ML-r2SCAN+U shifted to the HSE06 gap gives CaMoO6Sr3 (C2/c) an efficiency of an ideal solar cell 0.5 μm thick by direct absorption of 13.1 %.

ML-r2SCAN+rVV10 gives RbSbS2 (I-42d) (at 300 K) a heat capacity weighted anharmonic linewidth percent of frequency of 6.11.

ML-r2SCAN and r2SCAN+rVV10 gives Ga2S3 (Imm2) a highest polar longitudinal frequency of 435 cm-1.

ML-r2SCAN+rVV10 shifted to the HSE06 gap predicts that C18H34MgV4O14 (P-1) has a Abbe number of 25.1.